ML-r²SCAN+rVV10 gives the monoclinic Pt31GeS32(11-1) surface (space group Cm) a surface formation energy of 1.2 J/m2.
ML-r²SCAN with HSE06 band edges gives magnesium substituting for lutetium in hexagonal lutetium yttrium nitride (Lu3YN4) (space group P63/mmc) (optimal growth conditions for forming the defect) (remark: further charges may be stable) a defect formation energy at mid-gap of 1.3 eV.
ML-r²SCAN+rVV10 predicts that K2MgZr2S6 (space group C2/m) has a K_0 of 42 GPa.
ML-r2SCAN meta-GGA gives trigonal RuRh3Ho16Al4 intermetallic (space group P31c) a ρ(300 K) of 191 micro-ohm cm.
ML-r²SCAN+rVV10 predicts that monoclinic Y4CuAg3Te6Se2 (space group P2/m) has an electron effective mass m* of 0.5 mₑ.
ML-r2SCAN meta-GGA gives a neutral C vacancy in Os3ZrC4 (space group Pm-3m) (C-rich) an E_f of -0.6 eV.
ML-r2SCAN meta-GGA gives orthorhombic Na6Li2SiGe3O12 (space group Cmc21) a static relative permittivity of 6.4.
ML-r²SCAN with HSE06's shift gives amorphous Ta20Ca15.1O65 (remark: a learned potential made the glass; this method failed a lab check) a predicted band gap energy by the Tauc method of 5.0 eV.